Learned estimates of DFT results for real and hypothetical materials.

- melt-quenched amorphous Se$_{57}$Sb$_{26}$As$_{17}$: ML-r²SCAN+rVV10 (remark: a learned potential made the glass) density 4.97 g/cm³
- yttrium aluminum nitride (YAlN$_2$) (P3$_1$21, #152), (10-10) surface, from the bulk band edges: ML-HSE06 ionization energy 4.77 eV
- YCoNiSn (F-43m), (110) surface: ML-r2SCAN work function 3.49 eV
- Mg$_3$GeTe$_4$ (I-42m, #121): ML-r²SCAN+rVV10 hole mass 0.81 m_e
- Si$_2$ZnN (Cmcm, #63): ML-r²SCAN+rVV10 bulk modulus 119 GPa
- amorphous SiO$_2$/HfO$_2$ interface modified by an oxide layer of 75 at.% Ac and 25 at.% Be on a cation basis: ML-r2SCAN (remark: a learned potential made the glass; this method failed a lab check; the HfO2 is largely crystalline) threshold shift -0.493 V
- NaNbO$_3$–LaAl$_{0.75}$In$_{0.25}$O$_3$ heterointerface, strained to LaAl$_{0.75}$In$_{0.25}$O$_3$ (001): an ML model of a dielectric-dependent hybrid+SOC (remark: this method failed a lab check) electron barrier from the first layer into the second 2.84 eV
- germanium monoselenide (GeSe) (Cc, #9), temp. 300 K: ML-r2SCAN isotopically pure lattice thermal conductivity 3.3 W/(m K)
- lithium praseodymium neodymium telluride (Li$_2$PrNdTe$_4$) (P2/m, #10): ML-r2SCAN shear modulus 18.9 GPa
- titanium manganese silver nitride (TiMn$_9$Ag$_3$N$_2$) (Fdd2, #43), (100) surface: ML-PBEsol surface energy 1.91 J/m2
- Mn$_3$Tc$_4$RuIr$_2$ intermetallic (P4/mmm, #123), (105) surface: ML-PBEsol surface energy 2.98 J/m2
- yttrium iron silicide (Y$_3$Fe$_2$Si$_3$) (Cmcm, #63), (001) surface: ML-r2SCAN surface energy 1.31 J/m2
- Ca8Gd15AgO32 (C2/m), Gd migration by the vacancy mechanism, charge: 2, path: the easiest: ML-r²SCAN on a learned potential's paths migration barrier 2.20 eV
- crystalline AuRu–a-Al$_2$O$_3$ interface: ML-r2SCAN (remark: a learned potential made the glass; this method failed a lab check) effective work function 5.09 eV
- Os(0001)/CaMoO$_4$(001): ML-r²SCAN+rVV10 with HSE06 band edges electron barrier 0.90 eV
- Ta$_2$Si on an InAlAs$_2$(001) substrate: ML-r²SCAN with HSE06 band edges (remark: this method failed a lab check) electron barrier 0.56 eV